Formula  Theory  Remark  Result
interface of AlAs with GaP on GaAs(001)  ML-HSE06 + SOC  this method failed a lab check  conduction band lineup (GaP measured from AlAs) -0.07 eV
GaAs0.5625P0.4375/Al0.25Ga0.75As on Al0.25Ga0.75As(001)  ML-HSE06 + SOC  this method failed a lab check  conduction band lineup (Al$_{0.25}$Ga$_{0.75}$As measured from GaAs$_{0.5625}$P$_{0.4375}$) -0.07 eV
In0.125Ga0.875As/Al0.5Ga0.5As0.1875P0.8125 on GaAs0.5P0.5(110)  ML-HSE06 + SOC  this method failed a lab check  conduction band lineup (Al$_{0.5}$Ga$_{0.5}$As$_{0.1875}$P$_{0.8125}$ measured from In$_{0.125}$Ga$_{0.875}$As) 0.11 eV
In0.25Ga0.75Sb/AlAs0.125Sb0.875 on In0.75Al0.25As(001)  ML-HSE06 + SOC  this method failed a lab check  conduction band lineup (AlAs$_{0.125}$Sb$_{0.875}$ measured from In$_{0.25}$Ga$_{0.75}$Sb) 0.27 eV
interface of In$_{0.375}$Al$_{0.5625}$Ga$_{0.0625}$P with Al$_x$Ga$_{1-x}$As (x = 0.0625) on GaAs(001)  ML-HSE06 + SOC  this method failed a lab check  conduction band lineup (Al$_{0.0625}$Ga$_{0.9375}$As measured from In$_{0.375}$Al$_{0.5625}$Ga$_{0.0625}$P) -0.03 eV
interface of Cd$_x$Mg$_{1-x}$S (x = 0.875) with In$_x$Al$_{1-x}$P (x = 0.1875) on GaAs(110)  ML-HSE06 + SOC  this method failed a lab check  conduction band lineup (In$_{0.1875}$Al$_{0.8125}$P measured from Cd$_{0.875}$Mg$_{0.125}$S) 0.58 eV
interface of ZnS$_{1-x}$Se$_x$ (x = 0.625) with GaAs$_{1-x}$Sb$_x$ (x = 0.1875) on GaAs(001)  ML-HSE06 + SOC  this method failed a lab check  conduction band lineup (GaAs$_{0.8125}$Sb$_{0.1875}$ measured from ZnS$_{0.375}$Se$_{0.625}$) -0.13 eV
GaP0.375Sb0.625/Zn0.875Mg0.125S0.1875Se0.8125 on InP(001)  ML-HSE06 + SOC  this method failed a lab check  conduction band lineup (Zn$_{0.875}$Mg$_{0.125}$S$_{0.1875}$Se$_{0.8125}$ measured from GaP$_{0.375}$Sb$_{0.625}$) -0.11 eV
MgSe/CdSe on CdS0.625Se0.375(001)  ML-HSE06 + SOC  this method failed a lab check  conduction band lineup (CdSe measured from MgSe) -1.30 eV
interface of AlP$_{1-x}$Sb$_x$ (x = 0.875) with Zn$_x$Mg$_{1-x}$Te (x = 0.875) on CdTe(001)  ML-HSE06 + SOC  this method failed a lab check  conduction band lineup (Zn$_{0.875}$Mg$_{0.125}$Te measured from AlP$_{0.125}$Sb$_{0.875}$) 0.23 eV
interface of In$_x$Ga$_{1-x}$N (x = 0.25) with Al$_x$Ga$_{1-x}$N (x = 0.5625) on AlN(0001)  ML-HSE06 + SOC  this method failed a lab check  conduction band lineup (Al$_{0.5625}$Ga$_{0.4375}$N measured from In$_{0.25}$Ga$_{0.75}$N) 1.42 eV
AlAs0.3125P0.6875/In0.625Al0.125Ga0.25As on Ge(110)  ML-HSE06 + SOC  this method failed a lab check  conduction band lineup (In$_{0.625}$Al$_{0.125}$Ga$_{0.25}$As measured from AlAs$_{0.3125}$P$_{0.6875}$) -0.21 eV
AlAs0.4375P0.5625/In0.25Al0.375Ga0.375P on Ge(110)  ML-HSE06 + SOC  this method failed a lab check  conduction band lineup (In$_{0.25}$Al$_{0.375}$Ga$_{0.375}$P measured from AlAs$_{0.4375}$P$_{0.5625}$) 0.24 eV
interface of In$_x$Ga$_{1-x}$Sb (x = 0.125) with In$_x$Al$_{1-x}$As (x = 0.0625) on InP(110)  ML-HSE06 + SOC  this method failed a lab check  conduction band lineup (In$_{0.0625}$Al$_{0.9375}$As measured from In$_{0.125}$Ga$_{0.875}$Sb) 0.17 eV
interface of Al$_{0.875}$Ga$_{0.125}$As$_{0.75}$P$_{0.25}$ with In$_{0.25}$Al$_{0.75}$As$_{0.5625}$Sb$_{0.4375}$ on Si(001)  ML-HSE06 + SOC  this method failed a lab check  conduction band lineup (In$_{0.25}$Al$_{0.75}$As$_{0.5625}$Sb$_{0.4375}$ measured from Al$_{0.875}$Ga$_{0.125}$As$_{0.75}$P$_{0.25}$) 0.00 eV
interface of GaAs$_{1-x}$Sb$_x$ (x = 0.0625) with Al$_x$Ga$_{1-x}$As (x = 0.3125) on Si(001)  ML-HSE06 + SOC  this method failed a lab check  conduction band lineup (Al$_{0.3125}$Ga$_{0.6875}$As measured from GaAs$_{0.9375}$Sb$_{0.0625}$) 0.13 eV
interface of In$_x$Ga$_{1-x}$As (x = 0.6875) with In$_{0.875}$Al$_{0.125}$As$_{0.5625}$P$_{0.4375}$ on InP(001)  ML-HSE06 + SOC  this method failed a lab check  conduction band lineup (In$_{0.875}$Al$_{0.125}$As$_{0.5625}$P$_{0.4375}$ measured from In$_{0.6875}$Ga$_{0.3125}$As) 0.31 eV
Al0.5625Ga0.4375As0.25Sb0.75/GaP0.125Sb0.875 on Ge(110)  ML-HSE06 + SOC  this method failed a lab check  conduction band lineup (GaP$_{0.125}$Sb$_{0.875}$ measured from Al$_{0.5625}$Ga$_{0.4375}$As$_{0.25}$Sb$_{0.75}$) 0.07 eV
interface of In$_x$Al$_{1-x}$As (x = 0.1875) with Al$_x$Ga$_{1-x}$As (x = 0.625) on In$_{0.375}$Al$_{0.625}$As(001)  ML-HSE06 + SOC  this method failed a lab check  conduction band lineup (Al$_{0.625}$Ga$_{0.375}$As measured from In$_{0.1875}$Al$_{0.8125}$As) -0.01 eV
interface of AlAs$_{1-x}$P$_x$ (x = 0.1875) with In$_{0.875}$Ga$_{0.125}$As$_{0.4375}$P$_{0.5625}$ on In$_{0.3125}$Ga$_{0.6875}$Sb(001)  ML-HSE06 + SOC  this method failed a lab check  conduction band lineup (In$_{0.875}$Ga$_{0.125}$As$_{0.4375}$P$_{0.5625}$ measured from AlAs$_{0.8125}$P$_{0.1875}$) -0.41 eV
interface of In$_x$Ga$_{1-x}$As (x = 0.6875) with In$_x$Ga$_{1-x}$As (x = 0.25) on In$_{0.0625}$Ga$_{0.9375}$As(001)  ML-HSE06 + SOC  this method failed a lab check  conduction band lineup (In$_{0.25}$Ga$_{0.75}$As measured from In$_{0.6875}$Ga$_{0.3125}$As) 0.26 eV
interface of Cd$_{0.8125}$Mg$_{0.1875}$S$_{0.125}$Te$_{0.875}$ with Hg$_{0.0625}$Cd$_{0.4375}$Mg$_{0.5}$Te on MgTe(001)  ML-HSE06 + SOC  this method failed a lab check  conduction band lineup (Hg$_{0.0625}$Cd$_{0.4375}$Mg$_{0.5}$Te measured from Cd$_{0.8125}$Mg$_{0.1875}$S$_{0.125}$Te$_{0.875}$) 0.38 eV
interface of InP with In$_{0.1875}$Al$_{0.6875}$Ga$_{0.125}$As on GaAs$_{0.625}$P$_{0.375}$(110)  ML-HSE06 + SOC  this method failed a lab check  conduction band lineup (In$_{0.1875}$Al$_{0.6875}$Ga$_{0.125}$As measured from InP) 0.27 eV
interface of In$_x$Ga$_{1-x}$As (x = 0.5) with In$_{0.125}$Al$_{0.625}$Ga$_{0.25}$As$_{0.375}$Sb$_{0.625}$ on AlP(001)  ML-HSE06 + SOC  this method failed a lab check  conduction band lineup (In$_{0.125}$Al$_{0.625}$Ga$_{0.25}$As$_{0.375}$Sb$_{0.625}$ measured from In$_{0.5}$Ga$_{0.5}$As) 0.15 eV